Machine-learning estimates, not calculations

HfZrO4 (Pc), C on O's site next to Si on Zr's site, an ordered alloy by ML-HSE06 (remark: shallow levels aren't counted) => transition level ε(2+/1+) measured from the VBM 3.42 eV
monoclinic HfO<sub>2</sub> (P2<sub>1</sub>/c), complex of Cd replacing Hf and N replacing O (Cd<sub>Hf</sub>–N<sub>O</sub>) by ML-estimated HSE06 (remark: shallow levels aren't counted) => transition level ε(0/3-) measured from the VBM 2.48 eV